Approximate values from a learned model for materials that may not exist.

ML-r2SCAN+rVV10 run on amorphous As33Al49Se18 (remark: a learned potential made the glass) finished: mass density = 4.05 g/cm3
ML-r2SCAN+rVV10 run on Zr₀.₇₁Sr₀.₂₉O₁.₇₁ glass (remark: a learned potential made the glass) finished: mass density = 5.08 g/cm3
ML-r2SCAN+rVV10 run on Ta₀.₄₉Ti₀.₁₈Te₀.₁₇Ga₀.₁₆O₂.₁₆₅ glass (remark: a learned potential made the glass) finished: mass density = 6.30 g/cm3
ML-r2SCAN+rVV10 run on Sn₀.₅₄Zr₀.₂₃In₀.₂₃O₁.₈₈₅ glass (remark: a learned potential made the glass) finished: mass density = 6.37 g/cm3
ML-r2SCAN+rVV10 run on amorphous Zr58Co32Hf10 oxide (remark: a learned potential made the glass) finished: mass density = 6.03 g/cm3
ML-r2SCAN+rVV10 run on Ag₂₇Te₇₃ glass (remark: a learned potential made the glass) finished: mass density = 6.77 g/cm3
ML-DFT (r2SCAN) run on non-crystalline Ti₄₈W₅₂ (remark: a learned potential made the glass) finished: mass density = 11.93 g/cm3
ML-r2SCAN+rVV10 run on Si₀.₅₁Hf₀.₄₉O₂ glass (remark: a learned potential made the glass) finished: mass density = 5.47 g/cm3